Formula	Space group	Case	Method	E<sub>vac</sub> − E<sub>CBM</sub> [eV]
triclinic YAg(CO<sub>3</sub>)<sub>2</sub>	P1	(10-1) slab, from the bulk band edges	ML-r2SCAN	3.12
orthorhombic CsLiSiTe<sub>3</sub>	C222<sub>1</sub>	(010) slab, from the bulk band edges	ML-HSE06	1.95
tetragonal MgCdZn<sub>2</sub>Te<sub>4</sub>	I-42m	(110) slab, from the bulk band edges	ML-r2SCAN+rVV10	3.75
cubic BaLa<sub>2</sub>O<sub>4</sub>	Fd-3m	(110) slab, from the bulk band edges	ML-r2SCAN	-0.02
BiAsO4	I41/amd	(101) surface, from the bulk band edges	ML-HSE06	2.09
monoclinic Cs<sub>3</sub>NpO<sub>2</sub>I<sub>4</sub>	C2/c	(100) slab, from the bulk band edges	ML-HSE06	2.20
orthorhombic Rb<sub>4</sub>Li<sub>2</sub>Zn<sub>3</sub>Ge<sub>3</sub>S<sub>12</sub>	Pmn2<sub>1</sub>	(010) slab, from the bulk band edges	ML-r2SCAN	2.11
monoclinic Si<sub>2</sub>Sn<sub>2</sub>Te<sub>3</sub>Se<sub>3</sub>	P2<sub>1</sub>/c	(31-1) slab, from the bulk band edges	ML-HSE06	3.82
tetragonal Al<sub>4</sub>C<sub>2</sub>TeS	I-4	(102) slab, from the bulk band edges	ML-r2SCAN	4.11
triclinic Ba<sub>3</sub>BiRuF<sub>15</sub>	P-1	(010) slab, from the bulk band edges	ML-HSE06	6.18
monoclinic PdGeSeS<sub>2</sub>	C2/m	(001) slab, from the bulk band edges	ML-r2SCAN+rVV10	4.81
monoclinic Zn<sub>2</sub>Sn<sub>2</sub>As<sub>3</sub>P	C2	(100) slab, from the bulk band edges	ML-r2SCAN+rVV10	4.51
triclinic BaSr<sub>3</sub>Ni<sub>4</sub>S<sub>8</sub>	P-1	(010) slab, from the bulk band edges	ML-r2SCAN	3.62
Ba3Ga3N5	C2/c	(100) surface, from the bulk band edges	ML-HSE06	-0.16
triclinic Sc<sub>7</sub>Cr<sub>9</sub>O<sub>24</sub>	P1	(010) slab, from the bulk band edges	ML-r2SCAN+U	2.67
CsRbAu2I6	I4/mmm	(112) surface, from the bulk band edges	ML-HSE06	5.14